Rough figures, taken from calculations and perturbed at random

{"compound": "4H-SiC", "space_group": "P63mc", "system": "Ge on Si's site next to S on C's site", "method": "approximate HSE06", "Eb ((Ge_Si–S_C)^0 from Ge_Si^0 + S_C^0, positive if bound) [eV]": -0.15}
{"compound": "β-Ga2O3", "system": "Al substituting for Ga next to an O monovacancy", "method": "approximate HSE06", "Eb (neutral pair from neutral constituents, positive if bound) [eV]": -0.18}
{"compound": "alpha-Al2O3", "space_group": "No. 167", "system": "Y substituting for Al next to an O monovacancy", "method": "approximate HSE06", "Eb ((Y_Al–V_O)^-2 from Y_Al^0 + V_O^-2, positive if bound) [eV]": 1.54}
{"compound": "wurtzite AlN", "space_group": "P63mc", "system": "Mg on Al's site next to Zr on Al's site", "method": "approximate HSE06", "Eb ((Mg_Al–Zr_Al)^+1 from Mg_Al^0 + Zr_Al^+1, positive if bound) [eV]": 0.49}
{"compound": "ferroelectric orthorhombic HfO2", "system": "Ti substituting for Hf next to an O interstitial", "method": "approximate HSE06", "Eb ((Ti_Hf–O_i)^-3 from Ti_Hf^-1 + O_i^-2, positive if bound) [eV]": -0.1}
{"compound": "monoclinic ZrO2", "space_group": "P21/c", "system": "Al on Zr's site next to Y on Zr's site", "method": "approximate HSE06", "remark": "the host may rearrange around Al_Zr–Y_Zr(0); the host may rearrange around Al_Zr(+1)", "Eb ((Al_Zr–Y_Zr)^0 from Al_Zr^+1 + Y_Zr^-1, positive if bound) [eV]": 1.32}
{"compound": "hexagonal La2O3", "space_group": "No. 164", "system": "Sr substituting for La next to interstitial H", "method": "approximate HSE06", "remark": "the host may rearrange around Sr_La–H_i(+1); the host may rearrange around Sr_La(+1)", "Eb (Fermi level at the host's own trapped hole's level, positive if bound) [eV]": 0.17}